Estimated by a model fitted to DFT

ruthenium diboride (110) (Pmmn) covered by manganese aluminum (001) (P4/mmm)
functional: ML-predicted r2SCAN+rVV10
work of separation: 4.16 J/m2

dinickel boride (101) (I4/mcm) covered by titanium aluminide (001) (P4/mmm)
functional: ML-predicted r2SCAN+rVV10
work of separation: 4.97 J/m2